# Machine-learning estimates (not first-principles results)

Ba3NaO6Pa in No. 167, (11-20) face by ML-r2SCAN => surface energy per unit area 0.7 J/m2
ordered PdSn0.25Ge0.75 in No. 6, (0 1 1) face by ML-r2SCAN => surface energy per unit area 1.0 J/m2